Compound; Symmetry; System; Functional; Defect's deepest level, from the nearer band edge [eV]
ordered In0.5Al0.5N; No. 26; indium-site copper; ML-r2SCAN, against HSE06's band edges; 1.0